According to ML-r²SCAN+U+rVV10 shifted to the HSE06 gap, HCrBr₄ [P2/m] has a birefringence at 589 nm of 0.43. At the ML-r²SCAN shifted to the HSE06 gap level, CuAg₂P₄O₁₂ [C2/c] shows a birefringence at 589 nm of 0.066. At the ML-r²SCAN shifted to the HSE06 gap level, MgTlCsF₄ [I4mm] shows a birefringence at 589 nm of 0.028. According to ML-r²SCAN+U+rVV10 shifted to the HSE06 gap, NiH₁₀As₄O₁₆ [P1̄] has a birefringence at 589 nm of 0.070. At the ML-r²SCAN+rVV10 shifted to the HSE06 gap level, C18H20CdN6O14 [P-1] shows a birefringence at 589 nm of 0.48. According to ML-r²SCAN shifted to the HSE06 gap, In2SiO3 [Cmc21] has a birefringence at 589 nm of 0.71. According to ML-r²SCAN shifted to the HSE06 gap + spin-orbit coupling, Cs₂PbC₂O₆ [R3̄m] has a birefringence at 589 nm of 0.163. At the ML-r²SCAN shifted to the HSE06 gap level, BiB2O4F [P32] shows a birefringence at 589 nm of 0.027. According to ML-r²SCAN+rVV10 shifted to the HSE06 gap, Ca2Bi2Te5 [P3121] has a birefringence at 589 nm of 0.53. According to ML-r²SCAN+rVV10 shifted to the HSE06 gap, AuRb₄HBr₂ [P2/m] has a birefringence at 589 nm of 0.0210. According to ML-r²SCAN+rVV10 shifted to the HSE06 gap, AgCa₂Cs₆Br₁₁ [P2₁/c] has a birefringence at 589 nm of 0.0063. At the ML-r²SCAN+rVV10 shifted to the HSE06 gap level, ordered Sr₃Sb₁.₅P₀.₅ [P2₁/c] shows a birefringence at 589 nm of 0.239.